Predictions of a model fitted to DFT for materials that may not exist (not first-principles results)

1. a-Hf$_{0.59}$La$_{0.41}$O$_x$N$_y$ (N/(N+O) = 0.5): ML-r2SCAN meta-GGA (remark: a learned potential made the glass) low-frequency dielectric constant 25.1
2. Ta4GaC2S (P-6m2): ML-r2SCAN meta-GGA intraband plasma frequency 5.02 eV
3. ZnPdF6 (R-3), interstitial H: ML-r2SCAN with HSE06 band edges (remark: further charges may be stable) acceptor ionization energy (1−/0) 3.46 eV
4. C10H18CuN2O8 (P21/c): ML-r2SCAN+rVV10 incompressibility 20.1 GPa
5. NbAl$_2$C$_3$ (P6$_3$/mmc), (11$\bar{2}$4)-oriented surface: ML-r2SCAN meta-GGA surface energy per unit area 1.61 J/m2
6. Sr$_4$Ag (R$\bar{3}$m): ML-r2SCAN meta-GGA modulus of elasticity in shear 7.4 GPa
7. ordered Mg$_{0.125}$Zn$_{0.875}$Te (F$\bar{4}$3m): ML-r2SCAN meta-GGA average linear thermal expansion coefficient at 300 K 8.3 ×10⁻⁶ K⁻¹
8. MgBe$_2$WO$_6$ (R3): ML-r2SCAN meta-GGA (remark: without LO-TO splitting) highest phonon wavenumber at q = 0 (without LO–TO splitting) 949 cm⁻¹
9. Rb$_{12}$OsRu$_2$O$_{12}$ (C2): ML-r2SCAN meta-GGA incompressibility 30.8 GPa
10. a-Ti$_{0.7}$Sc$_{0.3}$O$_{1.85}$/4H-SiC gate stack: ML-r2SCAN with hybrid band edges (remark: a learned potential made the glass; this method failed a lab check) conduction-edge offset (Ti$_{0.7}$Sc$_{0.3}$O$_{1.85}$ minus 4H-SiC) -0.32 eV
11. SnTe2Se6 (P-1), neutral Sn vacancy, Sn-rich: ML-r2SCAN meta-GGA E$_{form}$ 2.48 eV
12. Mg$_2$Zr$_3$O$_8$ (C2/m): ML-r2SCAN meta-GGA (remark: without LO-TO splitting) highest phonon wavenumber at q = 0 (without LO–TO splitting) 679 cm⁻¹
13. Hf$_3$Sc$_4$W$_2$N$_5$ (Immm): ML-r2SCAN, from the Fermi surface mean plasma energy ħω_p 3.33 eV
14. Co$_8$NiAg (P4/m): ML-r2SCAN meta-GGA modulus of elasticity in shear 77 GPa
15. B solute in Ta at 800 K: ML-r2SCAN meta-GGA Gibbs energy of GB segregation -2.56 eV
16. Ru2P on ZnO(10-10): ML-r2SCAN with HSE06 band edges (remark: this method failed a lab check) E$_c$ − E$_F$ at the interface 0.05 eV
17. MgCaSeTe (R3m): ML-r2SCAN+rVV10 effective mass (holes) 0.70 m_e
18. CoGaTeO$_6$ (C2/c), oxygen hopping between interstitial positions, ion charge: -2, path: the easiest: ML-HSE06 on a learned potential's paths migration energy barrier 1.02 eV
19. amorphous As27S56Te17: ML-r2SCAN+D3 (remark: a learned potential made the glass) formation energy 0.00 eV/atom
20. HgWN$_2$ (R3m), (10$\bar{1}$1)-oriented surface: ML-r2SCAN meta-GGA work function Φ 5.21 eV
21. MnSiO$_3$ (R$\bar{3}$), (0001)-oriented surface: ML-r2SCAN+U surface energy per unit area 0.89 J/m2
22. Zr$_2$Be$_2$C$_2$TeSe (Aea2): ML-r2SCAN+rVV10 modulus of elasticity in shear 49 GPa
23. Pb(111) on B-ended HfB2(0001) (aluminium diboride structure): ML-r2SCAN+rVV10 (remark: this method failed a lab check) interface separation energy 2.10 J/m2
24. a-Ga$_{41}$Ge$_{35}$Te$_{24}$: ML-r2SCAN meta-GGA (remark: a learned potential made the glass) low-frequency dielectric constant 20.0
25. SbI2Cl (I4/m), (001) surface: ML-r2SCAN meta-GGA surface energy per unit area 0.03 J/m2
26. Co5AlPd2 (Immm): ML-r2SCAN meta-GGA incompressibility 180 GPa
27. Na$_3$Mo$_3$VO$_8$ (C2): ML-r2SCAN+U effective mass (holes) 5.4 m_e
28. BaSr$_2$F$_6$ (I4/mmm), $\mathrm{K_{Ba}}$, under the most favorable growth conditions for the defect: ML-r2SCAN with HSE06 band edges (remark: further charges may be stable) formation energy with the Fermi level at midgap -1.60 eV
29. cubic MgTe$_2$ (100) covered by rhombohedral MnTiO$_3$ (0001): ML-r2SCAN+rVV10 with HSE06 band edges valence band offset of MnTiO$_3$ with respect to MgTe$_2$ -0.58 eV
30. Ca$_4$Nb$_2$O$_9$ (P$\bar{3}$c1), $\mathrm{Nb_{i}}$: ML-r2SCAN with HSE06 band edges (remark: further charges may be stable) acceptor ionization energy (1−/0) 4.52 eV
31. Ca (111) coating on Mo$_2$N (100) (anti-anatase type): ML-r2SCAN+rVV10 (remark: this method failed a lab check) interface separation energy 2.11 J/m2
32. Au (001) coating on NbB (111) (CrB type): ML-r2SCAN+rVV10 (remark: this method failed a lab check) interface separation energy 3.09 J/m2